Neural-network predictions for real and hypothetical materials (not simulated directly).

Calculations on amorphous Ti51Al49 oxide with ML-r²SCAN with HSE06's shift (remark: a learned potential made the glass; this method failed a lab check) yield an index of refraction (n) for 633 nm light of 2.083.

With ML-r²SCAN with HSE06's shift, we obtain for glassy Mg0.85Ba0.15Ox (remark: a learned potential made the glass; this method failed a lab check) an index of refraction (n) for 633 nm light of 1.760.

Calculations on glassy Si0.94Sr0.06O1.94 with ML-r²SCAN with HSE06's shift (remark: a learned potential made the glass; this method failed a lab check) yield an index of refraction (n) for 633 nm light of 1.485.

With ML-r²SCAN with HSE06's shift, we obtain for glassy Al0.54Ge0.33Zr0.13O1.73 (remark: a learned potential made the glass; this method failed a lab check) an index of refraction (n) for 633 nm light of 1.788.